Surrogate-model predictions

Formula & Method & Remark & Interfacial work of separation [J/m²] \\
\hline
film of CuPN$_2$(110) on Sb$_2$Te$_3$(0001) & surrogate r2SCAN+rVV10 & - & 0.46 \\
film of TiSi$_2$(001) (Cmcm) on Ni$_3$B(001) & surrogate r2SCAN+rVV10 & - & 4.16 \\
film of Ni$_3$B(010) on Pt$_2$B(0001) & surrogate r2SCAN+rVV10 & - & 4.42 \\
film of ZrRu(110) on HfSi$_2$(010) & surrogate r2SCAN+rVV10 & - & 4.27 \\
Pm-3m ScRh3(100) on P63/mmc Zr(0001) & surrogate r2SCAN+rVV10 & - & 5.95 \\
film of YbHg(100) on Ho$_2$O$_3$(110) & surrogate r2SCAN+rVV10 & this method failed a lab check: work of separation & 1.86 \\
film of Co$_2$MnGa(110) on PtSn$_2$(110) & surrogate r2SCAN+rVV10 & - & 2.43 \\
film of IrO$_2$(110) on ZnCl$_2$(110) & surrogate r2SCAN+rVV10 & this method failed a lab check: work of separation & 1.11 \\